Estimates from a network trained on simulations (not simulated directly).

[ML-r2SCAN] GaHgF6 (R-3) (remark: without LO-TO splitting): top zone-centre optical mode = 550 cm-1
[ML-r2SCAN] CdSrBr4 (I41/a): average lattice thermal conductivity κL at 300 K without isotope scattering (Boltzmann transport equation, r2SCAN) = 0.53 W/(m·K)
[ML-r²SCAN+rVV10 with HSE06 band edges] cubic BaF2(111) covered by bcc K(111) (remark: this method failed a lab check): Ec − EF at the interface = 1.21 eV
[ML-r²SCAN with HSE06's shift] a-As15Sn7Se78 (remark: a learned potential made the glass; this method failed a lab check): predicted Tauc band gap = 1.41 eV
[ML-r2SCAN] AuGeSb (R-3c): bulk modulus K = 79 GPa
[ML-r²SCAN+rVV10 with HSE06 band edges] cubic SrF2(110) deposited on tetragonal PbF4(001): valence band offset (SrF2 relative to PbF4) = 2.37 eV
[ML-HSE06 on a learned potential's paths] Ti3Ba2O8 (Pmmn), barium vacancy migration, ion charge: 2, path: the easiest: migration energy ΔEm = 1.45 eV
[ML-r²SCAN with HSE06 band edges] Tl2Bi2Te3O9F2 (Cm), oxygen antisite on the fluorine site (remark: further charges may be stable): acceptor ionization energy (0/−1) = 0.69 eV
[ML-r2SCAN] amorphous 72.1HfO2-16.3La2O3-11.6TiO2 (mol%) (remark: a learned potential made the glass): static dielectric constant ε0 = 21.4
[ML-r2SCAN] GaPd3CuMg3CaSi3 (P63/mmc): bulk modulus K = 95 GPa
[ML-r2SCAN] VSb2 on a diamond(110) substrate: γ_int = 3.88 J/m²
[ML-r²SCAN+rVV10] RbCsSiOSeS (C2/m): rigidity modulus = 7.7 GPa
[ML-r2SCAN] YPt3 on an InGaAs2(110) substrate: γ_int = 0.25 J/m²
[ML-r²SCAN on a learned potential's paths] Ce3NO4F6 (P1), cerium vacancy migration, ion charge: 3, path: the easiest: migration energy ΔEm = 2.30 eV
[ML-r²SCAN+rVV10] bilayer PdAsSe (remark: this method failed a lab check): work of separation = 0.461 J/m²
[an ML model of the study of adsorption in HSE06+D4 (starting from r²SCAN's structures)] ZrTi2Si (I41/amd), (100) surface: energy of adsorption of OH from the D4-corrected HSE06 hybrid functional = -2.72 eV